Crystal & Symmetry & Functional & Remark & Predicted band gap [eV] \\
\hline
Ag7GeMo7As9O47 & #115 & ML-hybrid DFT (HSE06) & - & 2.70 \\
Lu2Ti3S8I2 & #131 & ML-hybrid DFT (HSE06) & - & 1.12 \\
Ce-Pt-Ga compound CePt4Ga & #148 & ML-hybrid DFT (HSE06) & - & 0.00 \\
Ge5Se4S & #8 & ML-DD-r2SCANH with spin-orbit coupling & - & 0.80 \\
C2Cu2O4Pb & #19 & ML-hybrid DFT (HSE06) & - & 3.22 \\
GeClF & Pnma & ML-hybrid DFT (HSE06) & - & 4.64 \\
BaSr2Ca3Ag6P6 & #148 & ML-hybrid DFT (HSE06) & - & 0.92 \\
BaCa2V2O8 (barium calcium vanadium oxide) & #151 & ML-hybrid DFT (HSE06) & - & 5.33 \\
Bi2LuZr4Se10 & Cmcm & ML-hybrid DFT (HSE06) & - & 0.00 \\
Li2NdCuOSeS & #59 & ML-hybrid DFT (HSE06) & 4f levels left out & 2.91 \\
La8Fe2Ti2O19 & Pm & ML-hybrid DFT (HSE06) & - & 3.79 \\
C5H5BBrF4N & #15 & ML-hybrid DFT (HSE06) & - & 4.69 \\
FrNpPa2Tl2O9 & #1 & ML-HSEsol & - & 2.74 \\
In30GeTe24S5 & #5 & ML-HSEsol & - & 1.00 \\
Al2Se5 (aluminum selenide) & #12 & ML-DD-RSH-CAM with spin-orbit coupling & - & 2.17 \\
BiScTe3 (bismuth scandium telluride) & #148 & ML-QSGW & - & 1.52 \\
SrNi3O4 (strontium nickel oxide) & #141 & ML-GW (G₀W₀@HSE06) & - & 2.78 \\
Yb2HfIrO8 (ytterbium hafnium iridium oxide) & #65 & ML-hybrid DFT (HSE06) & - & 1.61 \\
Ca2NI & #194 & ML-DD-r2SCANH with spin-orbit coupling & - & 3.80 \\
BaGe2O5 (barium digermanate) & #15 & ML-hybrid DFT (HSE06) & - & 4.29 \\
Rb2HgZn2Se4 (rubidium mercury zinc selenide) & #12 & ML-hybrid DFT (HSE06) & - & 1.68 \\
Ni-Pt compound NiPt3 & #166 & ML-hybrid DFT (HSE06) & - & 0.00 \\
Ag2SnSeS2 & #44 & ML-hybrid DFT (HSE06) & - & 0.81 \\
Ba2Te2Se5 & P3 & ML-hybrid DFT (HSE06) & - & 1.00 \\